Rough figures, taken from calculations and perturbed at random

compound & space group & case & method & remark & result \\
\hline
Si2N2O & Cmc21 & interstitial sulfur diffusion, orthorhombic, charge 0 & approximate r2SCAN & - & activation energy for migration (along [0 0 1]) 0.91 eV \\
GaP & F-43m & La_Ga-V_Ga pair carrying total charge -3, zinc-blende & approximate r2SCAN & The r2SCAN search in 216 sites also met a path whose top is at only about 2.2 eV & migration barrier (in all three dimensions) 2.95 eV \\
BAs & F-43m & interstitial indium diffusion, zinc-blende, charge +1 & approximate r2SCAN & In r2SCAN another form that isn't compact lies up to 0.4 eV below the one that the barrier counts from & long-range migration barrier (at least along [1 0 0]) 2.7 eV \\
InGaAs2 & P-4m2 & mobile interstitial Ta [+2], ordered zinc-blende, unpaired electrons: 1 & approximate r2SCAN & The search reached its limit of time before it had tried every likely hop, so a lower path is likelier than usual & migration barrier (within the (0 0 1) plane) 1 eV \\
Al2O3 & R-3c & Cr migration by the interstitial mechanism, corundum, charge +3, unpaired electrons: 3 & approximate r2SCAN & 1 of the search's elastic bands or relaxations gave no result, which could hide a lower path & energy barrier for diffusion (excluding formation) (along [0 0 1]) 3.55 eV \\
LiTaO$_3$ & R3c & vanadium diffusing interstitially, rhombohedral, net charge +5 & approximate r²SCAN & The lowest form's or the saddle's largest moves, in the smaller cell and then in HSE06, add up to over 0.8 Å, so HSE06's value is less sure & 3D migration energy barrier E$_m$ 2.76 eV \\
bixbyite In2O3 & - & diffusing Co interstitials in the +2 charge state, unpaired electrons: 3 & approximate HSE06 & - & migration barrier (in all three dimensions) 1 eV \\